Machine-learning estimates, not calculations

At the surrogate r2SCAN+rVV10 level, Co(0001) on MgTiO3(0001) (ilmenite structure) (remark: this method failed a lab check: a work of adhesion's change between two substrates) shows a W_sep of 0.7 J/m².